Machine-learning estimates, not calculations

Crystal, Case, Theory, Remark, Result
AlN, (Fe_Al–C_N) defect complex, ML-estimated HSE06 hybrid DFT, shallow levels aren't counted, transition level above valence band (-1/-2) 4.46 eV
4H-SiC, (O_C–Cl_C) defect complex, ML-HSE06 hybrid DFT, shallow levels aren't counted, transition level above valence band (+3/+2) 1.92 eV